Estimated by a model fitted to DFT

wurtzite ZnO, complex of gallium replacing a zinc atom and phosphorus at a zinc site; ML-HSE06; binding energy at E_F = mid-gap -1.29 eV
cubic InP (F-43m), S-on-P substitution in the first coordination shell of the Si_P substitutional defect; ML-HSE06; binding energy (positive if they attract) (between neutral defects) 1.61 eV